Estimated by a model fitted to DFT

{"formula": "C", "sg": "Fd-3m", "case": "interstitial Be next to interstitial Ni", "xc": "surrogate HSE06", "remark": "shallow levels aren't counted", "transition level ε(0/+1) measured from the VBM [eV]": 2.79}
{"formula": "HfSiO4", "sg": "I41/amd", "case": "Si on O's site next to interstitial F", "xc": "ML-estimated HSE06", "remark": "shallow levels aren't counted", "transition level ε(0/+1) measured from the VBM [eV]": 3.73}
{"formula": "sapphire (alumina)", "case": "potassium at an interstitial site next to nitrogen at an interstitial site (K_i–N_i)", "xc": "ML-HSE06", "remark": "shallow levels aren't counted", "transition level ε(+2/+3) measured from the VBM [eV]": 1.04}
{"formula": "polar orthorhombic hafnium oxide", "case": "P_i migration, +3 charge state", "xc": "ML-HSE06", "migration barrier [eV]": 1.55}
{"formula": "alpha-quartz silica", "sg": "P3_221, #154", "case": "beryllium atom occupying a silicon lattice site next to a tin atom occupying a silicon lattice site (Be_Si–Sn_Si)", "xc": "surrogate HSE06", "remark": "shallow levels aren't counted", "transition level ε(-2/-1) measured from the VBM [eV]": 3.13}
{"formula": "zinc-blende cadmium telluride", "case": "Y_i migration, +1 charge state", "xc": "estimated r²SCAN", "migration barrier [eV]": 0.97}
{"formula": "4H-silicon carbide", "sg": "P6_3mc, #186", "case": "vacant silicon site next to cobalt at an interstitial site (Va_Si–Co_i)", "xc": "estimated HSE06", "remark": "shallow levels aren't counted", "transition level ε(-3/-2) measured from the VBM [eV]": 2.95}
{"formula": "2H-MoS2", "sg": "P63/mmc", "case": "Fe on Mo's site next to interstitial Be", "xc": "ML-estimated HSE06", "binding energy E_b (positive if bound) for Fe_Mo (q = 0) + Be_i (q = +1) ⇌ (Fe_Mo–Be_i) (q = +1) [eV]": 0.05}
{"formula": "ordered zinc-blende SiGe", "case": "Nb_i migration, +1 charge state", "xc": "estimated HSE06", "migration barrier [eV]": 1.87}
{"formula": "α-quartz GeO2", "sg": "P3121", "case": "S on O's site next to Si on O's site", "xc": "ML-estimated HSE06", "binding energy E_b (positive if bound) for S_O (q = +2) + Si_O (q = +2) ⇌ (S_O–Si_O) (q = +4) [eV]": 0.97}
{"formula": "baddeleyite (zirconia)", "case": "carbon atom occupying an oxygen lattice site next to a tungsten atom occupying a zirconium lattice site (C_O–W_Zr)", "xc": "estimated HSE06", "remark": "shallow levels aren't counted", "transition level ε(-1/0) measured from the VBM [eV]": 4}
{"formula": "wurtzite gallium nitride", "sg": "P6_3mc, #186", "case": "tellurium atom occupying a nitrogen lattice site next to hydrogen at an interstitial site (Te_N–H_i)", "xc": "ML-HSE06", "remark": "shallow levels aren't counted", "transition level ε(0/+2) measured from the VBM [eV]": 2.15}